# Estimates from a network trained on simulations for known or invented materials

With an ML model of an optimally tuned hybrid, we obtain for BAsH (space group P3m1, trigonal) an estimated VBM–CBM gap of 2.82 eV.

Calculations on PbHf0.5Ge0.5O3/PbHfO3 on KNbO3(001) with an ML model of a dielectric-dependent hybrid + SOC (remark: this method failed a lab check) yield a valence band lineup (PbHf₀.₅Ge₀.₅O₃ measured from PbHfO₃) of -0.01 eV.

Calculations on Zr3Ti6Al2V4Sb5 (space group R3) with ML-r²SCAN yield a ΔEf of -0.52 eV per atom.

With ML-r²SCAN with HSE06 band edges, we obtain for Mn incorporated on the Mo sublattice in BaMo₃O₁₀ (space group P2₁/c, monoclinic) (in the growth that favours it most) (remark: further charges may be stable) a formation energy with the Fermi level at midgap of 2.71 eV.